Machine-learning estimates, not calculations

ferroelectric orthorhombic HfO2, Al–Mo complex (AlHf–MoHf) / surrogate HSE06 / binding energy (energy cost of separating the pair) for (Al_Hf-Mo_Hf)^+1 formed from Al_Hf^-1 + Mo_Hf^+2: 0.69 eV
3C-SiC (space group F-43m), As on C's site next to B on C's site / ML-predicted HSE06 / binding energy (energy cost of separating the pair) for neutral pair from neutral constituents: 2.12 eV
monoclinic O2Zr (space group P21/c), Y–Co complex (Y_Zr–Co_i) / surrogate HSE06 / binding energy (energy cost of separating the pair) for neutral pair from neutral constituents: 3.89 eV
hexagonal La2O3 (space group P-3m1), B–Nb complex (BLa–NbLa) / ML-estimated HSE06 / binding energy (energy cost of separating the pair) for neutral pair from neutral constituents: 0.7 eV
α-quartz O2Si (space group P3221), C–Cr complex (C_Si–Cr_i) / surrogate HSE06 / binding energy (energy cost of separating the pair) for (C_Si-Cr_i)^0 formed from C_Si^0 + Cr_i^0: 1.5 eV
alpha-Al2O3, Mg–Mn complex (MgAl–MnAl) / ML-estimated HSE06 / binding energy (energy cost of separating the pair) for (Mg_Al-Mn_Al)^-2 formed from Mg_Al^-1 + Mn_Al^-1: -0.49 eV
alpha-SnO (space group P4/nmm), In on Sn's site next to In on Sn's site / estimated HSE06 / binding energy (energy cost of separating the pair) for n-type limit, EF = Ec: -0.23 eV
InP, Ga–Se complex (GaP–SeP) / surrogate HSE06 / binding energy (energy cost of separating the pair) for (Ga_P-Se_P)^+1 formed from Ga_P^0 + Se_P^+1: 0.17 eV